Ti6CuP2 in P4_2/n, #86
functional: ML-PBEsol
electrical resistivity at 300 K: 77 micro-ohm cm

Ra4PNSe in Cmcm, #63
functional: ML-r2SCAN
conduction-band effective mass: 0.32 m0

K6MnTe4 in P6_3mc, #186
functional: ML-r2SCAN+rVV10 and HSE06
clamped-ion dielectric permittivity ε(∞): 3.82

amorphous Si22Te43Se35
functional: ML-r2SCAN+rVV10
remark: a learned potential made the glass
density: 4.30 g cm⁻³